Rough figures, taken from calculations and perturbed at random.

[approximate r²SCAN+rVV10 with HSE06 band edges] The valence band step from InP to MoTe2 for F-43m InP (100) covered by P63/mmc MoTe2 (0001) is about -0.4 eV.
If you need the ε(3-/2-) − Ev for Ga vacancy in zinc-blende GaP (F-43m) (remark: v_Ga can rearrange into a lower defect), approximate r²SCAN gives about 0.9 eV.
We consider tin in nickel at 400 K, for which the approximate r²SCAN solute segregation energy at the strongest trapping site is about -1.29 eV.
Modelling MoSeS on HfS2 with approximate r²SCAN+rVV10 with HSE06 band edges, one finds that the conduction band step from HfS2 to MoSeS is 0.17 eV.
Density functional theory with approximate HSE puts the binding energy Eb (neutral pair from neutral constituents, isolated defects minus complex) for the complex formed by a Ga dopant on an Al site and a Ca dopant on an Al site (Ga_Al–Ca_Al) in sapphire (aluminum oxide) at -0.1 eV.
The approximate r²SCAN functional places the impurity segregation energy (interface minus bulk Si0.75Ge0.25) for In_Ge or In_Si at the interface between Si and the Si0.75Ge0.25(001) substrate (1.66·10¹⁴ at./cm²) (remark: the alloy is an ordered stand-in) at 0.04 eV.
If approximate HSE is used for the complex formed by a Si monovacancy and an As dopant on a Si site (V_Si–As_Si) in low quartz (silicon dioxide) (remark: As_Si–v_Si(-1) has rearranged away from the named sites; the host may rearrange around As_Si–v_Si(-1)), the resulting metastable Ec − ε(2-/-) is 2.47 eV.
Method: approximate r²SCAN (VASP, unrelaxed); property: electron Schottky barrier shift ΔφBn; structure: the Sb impurity occupying Si site 2 in layer 1 of an amorphous Ti0.50Si0.50 contact to Si (1 Ti and 4 Si neighbors, wide sample 9); value: about 0.0 eV.
The valence band step from PtS2 to MoSi2N4 for the PtS2/MoSi2N4 vdW heterojunction (remark: this method failed a lab check: barrier for holes), according to approximate r²SCAN+rVV10 with HSE06 band edges, is 1.08 eV.
In approximate r²SCAN, the impurity segregation energy (interface minus bulk GaN) associated with the Se-on-N substitutional defect at the interface of In0.25Ga0.75N on (0001)-oriented GaN (0.95·10¹⁴ at./cm²) is about -0.7 eV.
At the approximate r²SCAN level, the upper-bound estimate of the three-dimensional migration energy barrier for Fe_i diffusion in ordered ferroelectric HZO (Pc, q = 0, unpaired electrons: 2) is about 2.6 eV.
The impurity segregation energy (interface minus bulk Si0.5Ge0.5) that approximate r²SCAN assigns to F_i at the Si0.5Ge0.5/Si(111) heterointerface (0.65·10¹⁴ at./cm²) (remark: the alloy is an ordered stand-in) is about 0.1 eV.
With the approximate r²SCAN functional, the work per unit area to separate the interface without relaxation for crystalline Nb3Mo on top of a-HfSiO4, interfacial oxygen 7 nm⁻² (remark: a learned potential made the glass) works out to about 1.80 J/m^2.
The approximate HSE data give the impurity segregation energy (interface minus bulk Si0.5Ge0.5) for N in place of Ge or Si at the interface of Si0.5Ge0.5 on Si(001) (1.69×10¹⁴ per cm²) (remark: another sort of site lies lower; the alloy is an ordered stand-in) as about -0.4 eV.
The table lists the approximate r²SCAN+rVV10 with HSE06 band edges valence band step from MgO to Mg2Si for Fm-3m MgO (100) covered by Fm-3m Mg2Si (110) as 3.39 eV.
Note that the approximate HSE binding energy Eb ((Li_Zn-V_O)⁺ from Li_Zn⁻ + V_O²⁺, isolated defects minus complex) for the complex formed by an O monovacancy and a Li dopant on a Zn site (V_O–Li_Zn) in IGZO (P2/m, ordered alloy) is 0.69 eV.
Within approximate r²SCAN, the impurity-vacancy binding energy (positive for attraction) for Ru migration by the vacancy mechanism in Ni (Fm-3m, fcc, on Ni's site, paired with a vacancy of Ni) comes to about 0.01 eV.
